Surrogate-model predictions

With ML-estimated r2SCAN+rVV10, we obtain for W(111) [Im-3m] covered by K(111) [Im-3m] a work of separation W_sep of 1.28 J m⁻².
Calculations on Ba4Ta2O9(0001) [P6_3/m] covered by CuInS2(101) [I-42d] with ML-estimated r2SCAN+rVV10 yield a work of separation W_sep of 0.6 J m⁻².
Calculations on a Pb(111) coating on Pt-terminated delafossite-type PtCoO2(0001) with ML-estimated r2SCAN+rVV10 (remark: this method has passed no lab check, and failed one on pairs that react) yield a work of separation W_sep of 3.54 J m⁻².
Calculations on Si3N4(10-10) [P6_3/m] covered by CaPtF6(11-20) [R-3] with ML-estimated r2SCAN+rVV10 yield a work of separation W_sep of 2.19 J m⁻².
With ML-estimated r2SCAN+rVV10, we obtain for Fd-3m YRh2(111) on P-31c Ti6O(10-10) a work of separation W_sep of 4.52 J m⁻².
Calculations on FeCo(110) [Pm-3m] covered by MnPt(110) [P4/mmm] with ML-estimated r2SCAN+rVV10 yield a work of separation W_sep of 4.06 J m⁻².
With ML-estimated r2SCAN+rVV10, we obtain for ZrN(100) [Fm-3m] covered by Pd(110) [Fm-3m] a work of separation W_sep of 3.2 J m⁻².
Calculations on BaAl2Te4(100) [P4/nbm] covered by C(0001) [P6_3/mmc] with ML-estimated r2SCAN+rVV10 (remark: this method failed a lab check: work of separation) yield a work of separation W_sep of 0.19 J m⁻².
Calculations on a Li(110) coating on scheelite-type SrMoO4(001) with ML-estimated r2SCAN+rVV10 (remark: this method failed a lab check: a work of adhesion's change between two substrates) yield a work of separation W_sep of 1.23 J m⁻².
Calculations on Cmcm ZrSi(010) on Pnma IrSi(011) with ML-estimated r2SCAN+rVV10 yield a work of separation W_sep of 2.8 J m⁻².
With ML-estimated r2SCAN+rVV10, we obtain for BaPdS2(110) [Cmcm] covered by BaMoO3(110) [Pm-3m] (remark: this method failed a lab check: work of separation) a work of separation W_sep of 0.79 J m⁻².
Calculations on BaF2(111) [Fm-3m] covered by YSb(100) [Fm-3m] with ML-estimated r2SCAN+rVV10 (remark: this method failed a lab check: work of separation) yield a work of separation W_sep of 0.66 J m⁻².
Calculations on ThOS(001) [P4/nmm] covered by ZnS(110) [F-43m] with ML-estimated r2SCAN+rVV10 yield a work of separation W_sep of 0.3 J m⁻².
Calculations on YN(100) [Fm-3m] covered by CaTiO3(010) [Pnma] with ML-estimated r2SCAN+rVV10 yield a work of separation W_sep of 1.36 J m⁻².
Calculations on Pbcn Mo2C(010) on R-3m PdCoO2(01-12) with ML-estimated r2SCAN+rVV10 yield a work of separation W_sep of 3.32 J m⁻².
Calculations on Zr3AlN(001) [Cmcm] covered by ZrTe5(010) [Cmcm] with ML-estimated r2SCAN+rVV10 yield a work of separation W_sep of 1.53 J m⁻².
Calculations on Cmcm TiSi2(001) on Cmcm TlI(111) with ML-estimated r2SCAN+rVV10 (remark: this method failed a lab check: work of separation) yield a work of separation W_sep of 0.52 J m⁻².
With ML-estimated r2SCAN+rVV10, we obtain for R-3m PtCoO2(0001) on P3121 GaPO4(10-12) (remark: this method failed a lab check: work of separation) a work of separation W_sep of 2.93 J m⁻².
Calculations on Hf2S(10-12) [P6_3/mmc] covered by In(110) [I4/mmm] with ML-estimated r2SCAN+rVV10 yield a work of separation W_sep of 2.65 J m⁻².
Calculations on Ta(110) on BaF2(110) (fluorite structure) with ML-estimated r2SCAN+rVV10 (remark: this method failed a lab check: a work of adhesion's change between two substrates) yield a work of separation W_sep of 0.69 J m⁻².
Calculations on I4/mcm Zr2Ni(211) on Pmn21 Cu2ZnSiS4(010) with ML-estimated r2SCAN+rVV10 (remark: this method failed a lab check: work of separation) yield a work of separation W_sep of 2 J m⁻².
With ML-estimated r2SCAN+rVV10, we obtain for an Al(001) coating on delafossite-type PtCoO2(11−20) (remark: this method has passed no lab check, and failed one on pairs that react) a work of separation W_sep of 3.32 J m⁻².
With ML-estimated r2SCAN+rVV10, we obtain for Ti(10-11) [P6_3/mmc] covered by HoTe(100) [Fm-3m] a work of separation W_sep of 2.1 J m⁻².
With ML-estimated r2SCAN+rVV10, we obtain for Pnma CaSnO3(100) on R3c BiAlO3(11-20) a work of separation W_sep of 3.2 J m⁻².
With ML-estimated r2SCAN+rVV10, we obtain for Na(110) [Im-3m] covered by Ti5Si3(10-11) [P6_3/mcm] a work of separation W_sep of 1.15 J m⁻².
Calculations on Ba2OTe(001) [P4/nmm] covered by Cs2SnCl6(100) [Fm-3m] with ML-estimated r2SCAN+rVV10 yield a work of separation W_sep of 0.21 J m⁻².
With ML-estimated r2SCAN+rVV10, we obtain for Ba2ZrO4(110) [I4/mmm] covered by Ti2AlN(0001) [P6_3/mmc] (remark: this method failed a lab check: work of separation) a work of separation W_sep of 1.86 J m⁻².
With ML-estimated r2SCAN+rVV10, we obtain for CoPt(101) [P4/mmm] covered by Mo5Si3(110) [I4/mcm] a work of separation W_sep of 4.07 J m⁻².
Calculations on P2/c YTaO4(001) on R-3c NaNO3(10-14) with ML-estimated r2SCAN+rVV10 yield a work of separation W_sep of 0.71 J m⁻².
With ML-estimated r2SCAN+rVV10, we obtain for TaO2(101) [P4_2/mnm] covered by MoN(11-20) [P6_3mc] a work of separation W_sep of 3.5 J m⁻².
With ML-estimated r2SCAN+rVV10, we obtain for I41/a SrMoO4(101) on Fm-3m RbF(100) a work of separation W_sep of 0.47 J m⁻².
Calculations on Fm-3m Pt(110) on R-3m YOF(0001) with ML-estimated r2SCAN+rVV10 (remark: this method failed a lab check: work of separation) yield a work of separation W_sep of 0.5 J m⁻².